Output of a DFT surrogate for real and hypothetical materials:

| formula | space group | system | theory | remark | result |
|---|---|---|---|---|---|
| amorphous Si<sub>33.4</sub>Y<sub>5.4</sub>O<sub>33.6</sub>N<sub>27.5</sub> | - | - | ML-r2SCAN+rVV10 | a learned potential made the glass | formation energy -2.15 eV/atom |
| AlGeAsO<sub>6</sub> (10-11) | P312 | - | ML-DFT-r2SCAN | - | ionization energy 7.94 eV |
| Lu<sub>3</sub>Th<sub>7</sub>V<sub>7</sub>Au<sub>3</sub>Pb<sub>7</sub>Sn<sub>3</sub> | R3m | - | ML-r2SCAN+rVV10 | - | formation energy -0.48 eV/atom |
| Hf<sub>15</sub>Se<sub>8</sub>N<sub>8</sub> | Im-3m | - | ML-DFT-HSE06 | - | predicted band gap 0.00 eV |
| CaSnSbIr2 | C2/c | (20-1) surface | ML-DFT-r2SCAN | - | work function 3.52 eV |
| Mg2MnV2O8·2H2O | P-1 | - | ML-r2SCAN+U | - | hole mass 16.3 m_e |
| BaPb<sub>2</sub>F<sub>6</sub> | Immm | - | ML-r2SCAN+U | - | bulk modulus 64 GPa |
| CsFe<sub>4</sub>HC<sub>13</sub>O<sub>13</sub> | Cc | - | ML-r2SCAN+rVV10 | - | mean electron effective mass 17.7 m_e |
| Si0.875Sn0.125/GaAs on GaAs(001) | - | - | ML-HSE06 + spin-orbit coupling | this method failed a lab check | electron barrier from the first layer into the second 0.35 eV |
| Rb<sub>4</sub>InBi<sub>3</sub>O<sub>8</sub> | P2/m | - | ML-DFT-HSE06 | - | predicted band gap 2.92 eV |
| Sr2NaF7 | P21/c | - | ML-DFT-r2SCAN | - | predicted band gap 2.15 eV |
| In0.375Ga0.625As/Al0.0625Ga0.9375As0.5625Sb0.4375 on GaAs(001) | - | - | ML-HSE06 + spin-orbit coupling | this method failed a lab check | electron barrier from the first layer into the second 0.53 eV |